Calculated results with some random noise added

Task: estimate the approximate HSE06 result for the La–vacancy complex (La<sub>Al</sub>–V<sub>O</sub>) in alpha-Al<sub>2</sub>O<sub>3</sub> (space group R-3c, #167).
Answer: binding energy (positive if they attract) (La_Al(0) + v_O(0) → La_Al–v_O(0)) 1.58 eV

Task: estimate the approximate HSE06 result for F on O's site next to Si on Hf's site in HfO2 (space group Pca21).
Answer: binding energy (positive if they attract) (between neutral defects) 1.58 eV

Q: What does approximate HSE06 give for P on Si's site next to interstitial H in beta-Si3N4 (space group P63/m)?
A: The binding energy (positive if they attract) (P_Si(+1) + H_i(+1) → P_Si–H_i(+2)) is -1 eV.

Task: estimate the approximate HSE06 result for the C–In complex (C<sub>N</sub>–In<sub>Ga</sub>) in wurtzite GaN (space group P6<sub>3</sub>mc, #186) (remark: C_N–In_Ga(+5) may not be converged; the host may rearrange around C_N(+3)).
Answer: binding energy (positive if they attract) (C_N(+3) + In_Ga(0) + 2 h⁺ → C_N–In_Ga(+5)) 1.55 eV

Task: estimate the approximate HSE06 result for the Be–Sc complex (Be<sub>Si</sub>–Sc<sub>Si</sub>) in 4H-SiC (remark: Be_Si–Sc_Si can rearrange into a lower defect).
Answer: binding energy (positive if they attract) (Fermi level at mid-gap) -0.25 eV

Task: estimate the approximate HSE06 result for N on O's site next to Sr on Hf's site in HfZrO4 (space group Pc) (an ordered alloy).
Answer: binding energy (positive if they attract) (between neutral defects) 2.71 eV

Q: What does approximate HSE06 give for Al on Si's site next to Zn on Si's site in diamond cubic Si (space group Fd-3m)?
A: The binding energy (positive if they attract) (Fermi level at mid-gap) is 0.65 eV.

Q: What does approximate HSE06 give for the Ga–vacancy complex (Ga<sub>As</sub>–V<sub>As</sub>) in zinc blende GaAs (remark: Ga_As–v_As can rearrange into a lower defect; v_As can rearrange into a lower defect)?
A: The binding energy (positive if they attract) (Ga_As(+1) + v_As(+1) → Ga_As–v_As(+2)) is 0.58 eV.

Q: What does approximate HSE06 give for the F–F complex (F<sub>O</sub>–F<sub>O</sub>) in alpha-quartz GeO<sub>2</sub>?
A: The binding energy (positive if they attract) (F_O(+1) + F_O(+1) → F_O–F_O(+2)) is -0.41 eV.

Task: estimate the approximate HSE06 result for the B–C complex (B<sub>Si</sub>–C<sub>O</sub>) in alpha-quartz SiO<sub>2</sub>.
Answer: binding energy (positive if they attract) (B_Si(-1) + C_O(+2) → B_Si–C_O(+1)) 5.6 eV